Compound  Space group  Case  Method  Remark  Result
NbIr3(110) [Pm-3m]/SnO2(100) [P42/mnm] junction  -  -  ML-r²SCAN+rVV10  this method failed a lab check  work of separation 2.64 J/m²
YRe(CN)3  No. 225  -  ML-r2SCAN  -  E_form -0.29 eV atom⁻¹
Rh(111)/PtSi(210) interface  -  -  ML-r²SCAN+rVV10  this method failed a lab check  work of separation 3.72 J/m²
NaBaBe3As3  P4/nmm  -  ML-r²SCAN+rVV10  -  modulus of rigidity (G) 34.6 GPa
Ba3Ca2O5  No. 1  migration of the O vacancy, ion charge: -2, path: the easiest  ML-r²SCAN+U on a learned potential's paths  -  diffusion barrier 0.71 eV
Hf3O5(O2)  No. 11  -  ML-HSE06  -  estimated band gap 4.78 eV
Ba3CrO6  No. 36  -  ML-r2SCAN  -  εs 12.2
C15H16O2S  No. 2  -  ML-r2SCAN  -  average linear thermal expansion coefficient at room temperature 23.5 10⁻⁶/K
Pd(111) on BeAl2O4(101) (olivine structure)  -  -  ML-r²SCAN+rVV10 with HSE06 band edges  -  Ec − EF at the interface 5.28 eV
amorphous Al53As47 oxynitride with 29% N  -  -  ML-r2SCAN  a learned potential made the glass  formation energy -2.05 eV atom⁻¹
Rb2CsGaSb2  No. 72  -  ML-r²SCAN+rVV10  -  mh* 1.16 m₀
K2ZnSb(SH)S3  P-1  Cl on S's site  ML-HSE06  further charges may be stable  (0/+1) donor level above the valence band 1.99 eV
(01-13)-oriented Li3PrP2 surface  No. 164  -  ML-r2SCAN  -  surface energy σ 0.77 J/m²
(100)-oriented ZrSb2O7 surface  No. 63  -  ML-r2SCAN  -  ionization potential 7.71 eV
Ta2Co on SiGe(110)  -  -  ML-r2SCAN  -  γ_int 0.55 J/m²
CuZn(110)/SnS2 monolayer contact  -  -  ML-r²SCAN+rVV10  -  unrelaxed work of adhesion 4.73 J/m²